amorphous Si0.7Ga0.3O1.85 on monolayer MoSe2 by ML-r2SCAN with hybrid band edges (remark: a learned potential made the glass; this method failed a lab check) → CBO (insulator minus the semiconductor) 1.37 eV
amorphous Al0.8Zr0.2O1.6 on monolayer WSe2 by ML-r2SCAN with hybrid band edges (remark: a learned potential made the glass; this method failed a lab check) → CBO (insulator minus the semiconductor) 1.47 eV
amorphous Si0.5Y0.5O1.5Sb0.17–GaN interface by ML-r2SCAN with hybrid band edges (remark: a learned potential made the glass; this method failed a lab check) → CBO (insulator minus the semiconductor) 2.11 eV
amorphous ErAlO3–Si interface by ML-r2SCAN with hybrid band edges (remark: a learned potential made the glass; this method failed a lab check; 4f levels left out) → CBO (insulator minus the semiconductor) 1.71 eV